Values estimated by a neural network for real and hypothetical materials (not first-principles results)

Crystal; Symmetry; Method; Remark; Result
tetragonal CaGd₂F₈; I4/mmm; ML-r²SCAN shifted to the HSE06 gap; -; refractive index at 589 nm 1.51
cubic Sc₁₂Pd₆In; Im-3; ML-r2SCAN; -; universal anisotropy index 0.082
monoclinic BaPuV₂O₈; C2/m; ML-r²SCAN shifted to the HSE06 gap; -; refractive index at long wavelengths 1.89
orthorhombic TaNbV₅Mo₂; Cmmm; ML-r2SCAN; -; Debye temperature 300 K
monoclinic Pt₃BiSn₅; C2/m; ML-r2SCAN; -; cohesive energy 4.33 eV/atom
gallium zinc indium oxide glass (Ga₀.₃₇Zn₀.₃₂In₀.₃₁O₁.₃₄); -; ML-r²SCAN with HSE06's shift; "a learned potential made the glass; this method failed a lab check"; refractive index at 633 nm 2.018
monoclinic Zr₄CuP₅; P2/m; ML-r2SCAN; -; isochoric specific heat at 298 K 0.387 J/(g K)
monoclinic Pd(SeO₃)₂; P2₁/c; ML-r2SCAN; -; cohesive energy 3.62 eV/atom